These calculated values have been blurred a little, so none is exact

beta-Si3N4 (P63/m), C on N's site next to interstitial O | approximate HSE06 hybrid DFT (remark: the host may rearrange around O_i(-2)) | complex binding energy (positive = bound) for E$_{F}$ at midgap 1.69 eV
monoclinic hafnium oxide, pair made of substitutional Si on the Hf site and interstitial H | approximate HSE06 hybrid DFT | complex binding energy (positive = bound) for Si$_{Hf}$ (q = 0) + H$_{i}$ (q = -1) ⇌ (Si$_{Hf}$–H$_{i}$) (q = -1) 1.77 eV
α-alumina (R$\bar{3}$c), pair made of substitutional Ga on the Al site and substitutional La on the Al site | approximate HSE06 hybrid DFT | E(+2/+1) - E$_{VBM}$ -0.13 eV
wurtzite gallium nitride (P6$_{3}$mc), pair made of substitutional Sc on the Ga site and a N interstitial | approximate HSE06 hybrid DFT | complex binding energy (positive = bound) for Sc$_{Ga}$ (q = 0) + N$_{i}$ (q = 0) ⇌ (Sc$_{Ga}$–N$_{i}$) (q = 0) 0.81 eV
rutile GeO2 (P42/mnm), Sb on Ge's site next to a vacancy of O | approximate HSE06 hybrid DFT (remark: at or just beyond a band edge in HSE06) | E(+1/0) - E$_{VBM}$ 4.52 eV
alpha-quartz silica, pair made of substitutional Al on the Si site and interstitial Cu | approximate HSE06 hybrid DFT | E(+1/0) - E$_{VBM}$ 2.83 eV
IGZO (P2/m), pair made of substitutional W on the In site and a Zn-site vacancy, ordered alloy | approximate HSE06 hybrid DFT (remark: W_In(+3) may not be converged) | complex binding energy (positive = bound) for W$_{In}$ (q = +3) + V$_{Zn}$ (q = -1) ⇌ (W$_{In}$–V$_{Zn}$) (q = +2) 2.03 eV
cubic scandium oxide (Ia$\bar{3}$), oxygen divacancy | approximate HSE06 hybrid DFT | complex binding energy (positive = bound) for V$_{O}$ (q = 0) + V$_{O}$ (q = 0) ⇌ (V$_{O}$–V$_{O}$) (q = 0) 0.17 eV
wurtzite beryllium oxide (P6$_{3}$mc), V$_{O}$-mediated Cl$_{O}$ diffusion, q = +3 | approximate r2SCAN meta-GGA (remark: The guest and the vacancy have formal charges of one sign, so they may repel, and be kept together only by the definition) | migration energy in the (0 0 1) plane 2.26 eV
zinc-blende gallium arsenide (F$\bar{4}$3m), pair made of substitutional Be on the Ga site and substitutional Cu on the Ga site | approximate HSE06 hybrid DFT | E(-1/-2) - E$_{VBM}$ -0.24 eV
sinoite (disilicon dinitride oxide), pair made of substitutional B on the Si site and an O-site vacancy | approximate HSE06 hybrid DFT | complex binding energy (positive = bound) for E$_{F}$ at the VBM 3.07 eV
HfZrO4 (Pc), Sr on Hf's site next to Y on Zr's site, an ordered alloy | approximate HSE06 hybrid DFT (remark: the host may rearrange around Sr_Hf–Y_Zr(+1); the host may rearrange around Sr_Hf(+2); the host may rearrange around Y_Zr(+1)) | complex binding energy (positive = bound) for Fermi level at the host's own trapped hole's level 0.33 eV
rutile SnO2 (P42/mnm), Ga on Sn's site next to Ga on Sn's site | approximate HSE06 hybrid DFT (remark: the host may rearrange around Ga_Sn–Ga_Sn(+1)) | E(+1/0) - E$_{VBM}$ 0.32 eV
diamond cubic silicon (Fd$\bar{3}$m), pair made of substitutional Ge and interstitial H | approximate HSE06 hybrid DFT | complex binding energy (positive = bound) for E$_{F}$ at the CBM 0.39 eV
wurtzite aluminum nitride (P6$_{3}$mc), S$_{i}$ migration, q = 0 | approximate r2SCAN meta-GGA | migration barrier for 3D diffusion 1.04 eV
cubic indium oxide, indium–oxygen divacancy | approximate HSE06 hybrid DFT (remark: the host may rearrange around v_In–v_O(+3); the host may rearrange around v_In(+1)) | complex binding energy (positive = bound) for V$_{In}$ (q = +1) + V$_{O}$ (q = +2) ⇌ (V$_{In}$–V$_{O}$) (q = +3) 1.01 eV
bulk 2H-tungsten diselenide (P6$_{3}$/mmc), Cr$_{i}$ migration, q = +1, unpaired electrons: 5 | approximate HSE06 hybrid DFT | migration energy in the (0 0 1) plane 0.73 eV
C-type yttrium oxide, pair made of interstitial H and interstitial H | approximate HSE06 hybrid DFT | complex binding energy (positive = bound) for H$_{i}$ (q = -1) + H$_{i}$ (q = +1) ⇌ (H$_{i}$–H$_{i}$) (q = 0) 0.61 eV
beta-gallium oxide (C2/m), pair made of substitutional Al on the Ga site and substitutional N on the O site | approximate HSE06 hybrid DFT | complex binding energy (positive = bound) for neutral pair from neutral constituents -0.07 eV
SiC (F-43m), Ge migration by the interstitial mechanism, 3C, charge 0 | approximate r2SCAN meta-GGA | migration barrier for 3D diffusion 1.9 eV
hexagonal boron nitride (P6$_{3}$/mmc), C$_{i}$ migration, q = -2 | approximate HSE06 hybrid DFT | migration energy in the (0 0 1) plane 0.67 eV
zinc-blende cadmium telluride (F$\bar{4}$3m), V$_{Cd}$-mediated Be$_{Cd}$ diffusion, q = -2 | approximate HSE06 hybrid DFT (remark: The lowest form's or the saddle's largest moves, in the smaller cell and then in HSE06, add up to over 0.8 Å, so HSE06's value is less sure) | migration barrier for 3D diffusion 1.66 eV
baddeleyite (zirconia), pair made of substitutional Sc on the Zr site and interstitial H | approximate HSE06 hybrid DFT | complex binding energy (positive = bound) for E$_{F}$ at midgap 0.63 eV